Values estimated by a neural network.

formula	symmetry	case	theory	remark	result
Mg₂GaSbO₆ (21̄1̄6)	R3̄, no. 148	-	ML-r²SCAN	-	ionisation energy 6.3 eV
LiMgTaO4	Cmcm	(041) surface	ML-r2SCAN+rVV10	-	ionisation energy 6.8 eV
lithium cobalt oxide (101̄4)/bismuth selenide (0001) interface	-	-	ML-r2SCAN+rVV10	this method failed a lab check	ideal work of separation (W_sep) 0.4 J m⁻²
MoIr on InGaAs2(001)	-	-	ML-r²SCAN	-	interface energy per unit area 1.3 J m⁻²
MgBe₂Se₃ (100)	Cmc2₁, no. 36	-	ML-r2SCAN+rVV10	-	ionisation energy 6.6 eV
indium sulfide (001) contacted by trinickel phosphide (110)	-	-	ML-r2SCAN+rVV10 with HSE06 band edges	this method failed a lab check	barrier height ΦBn 0.0 eV
Ba3MgU2O9	Pc	-	ML-r2SCAN+U	-	hole effective mass 43 m_e
Sn dissolved in W at 900 K	-	-	ML-r²SCAN	-	ΔG_seg at grain boundaries -1.5 eV
V2WIr3	P4/mmm	-	ML-r²SCAN	-	estimated electronic band gap 0.0 eV
zirconium nitride on an aluminum phosphide (110) substrate	-	-	ML-r²SCAN	-	interface energy per unit area 1.7 J m⁻²
NdCd (111)/hexagonal cobalt (101̄0) interface, lattice match 4	-	-	ML-r2SCAN+rVV10	this method failed a lab check	ideal work of separation (W_sep) 3.0 J m⁻²
Mn₄Au₂C₂O₇F₁₀	P1̄, no. 2	-	ML-r2SCAN+U	-	formation energy per atom -2.0 eV/atom
lithium orthothiosilicate (Li₄SiS₄)	Pnma, no. 62	-	ML-r²SCAN	-	hole effective mass 1.6 m_e
a-SiO₂ with an AlCu metal gate	-	-	ML-r²SCAN	a learned potential made the glass; this method failed a lab check	effective work function 4.1 eV
GaMnCoC₂	P2, no. 3	-	ML-r²SCAN	-	rigidity modulus 75 GPa
silver niobate/SrZrₓSn₁₋ₓO₃ (x = 0.5), pseudomorphic on SrTiO₃(001)	-	-	an ML model of a dielectric-dependent hybrid+SOC	this method failed a lab check	band offset VBM(AgNbO₃) − VBM(SrZr₀.₅Sn₀.₅O₃) 1.5 eV
NiCF₆	Fm3̄m, no. 225	-	ML-r2SCAN+U	-	formation energy per atom -2.0 eV/atom
PrAsTe	Pnma	-	ML-r²SCAN	without LO-TO splitting	highest-frequency Γ mode without LO–TO splitting 201 cm-1
Nb₃ZnN (041)	Cmcm, no. 63	-	ML-RPBE	-	DFT-RPBE adsorption energy E_ads of C 0.8 eV
YSc2Ti3N6	C2/m	-	ML-r²SCAN	-	rigidity modulus 178 GPa
C₁₀H₈N₂ (021)	P2₁/c, no. 14	-	ML-r²SCAN	-	ionisation energy 5.5 eV
Lu₂Pd₆B	R3̄m, no. 166	-	ML-r²SCAN	-	bulk resistivity at room temperature 23 μΩ cm
Zn0.625Cd0.375Se/GaAs0.3125P0.6875 on InP(001)	-	-	ML-HSE06+SOC	this method failed a lab check	band offset CBM(GaAs₀.₃₁₂₅P₀.₆₈₇₅) − CBM(Zn₀.₆₂₅Cd₀.₃₇₅Se) 0.1 eV
La₂₇MnIr₁₇	P1, no. 1	-	ML-r²SCAN	-	formation energy per atom -0.7 eV/atom
Ca3Y2Sb4	Cc	-	ML-r²SCAN	-	hole effective mass 0.27 m_e
Ag2MoO2F4	P6322	-	ML-r2SCAN+rVV10	-	formation energy per atom -1.9 eV/atom
β-Al₀.₇₅In₀.₅Ga₀.₇₅O₃/β-(AlₓGa₁₋ₓ)₂O₃ (x = 0.75), pseudomorphic on β-Ga₂O₃(2̄01)	-	-	an ML model of a dielectric-dependent hybrid+SOC	this method failed a lab check	band offset CBM(β-Al₁.₅Ga₀.₅O₃) − CBM(β-Al₀.₇₅In₀.₅Ga₀.₇₅O₃) 1.0 eV
Tm2SiO5	P-1	interstitial Al	an ML model of the study of a defect (r2SCAN, against HSE06's band edges)	further charges may be stable	formation energy of the defect with the Fermi level at mid-gap, under growth conditions that favour it 1.8 eV
trinickel boride on an O-terminated diamond (001) substrate	-	-	ML-r²SCAN	-	interface energy per unit area -0.8 J m⁻²
P4/nmm BiOBr(001) on Pm-3m ErMg(110)	-	-	ML-r2SCAN+rVV10	this method failed a lab check	ideal work of separation (W_sep) 0.9 J m⁻²
amorphous Ag₀.₀₆Si₀.₃₉As₀.₂₆Se₀.₂₉	-	-	ML-r2SCAN with HSE06's shift	a learned potential made the glass; this method failed a lab check	estimated optical band gap Eg from the Tauc plot 1.2 eV
K2Ta4O11	Pm	-	ML-r²SCAN	-	hole effective mass 4 m_e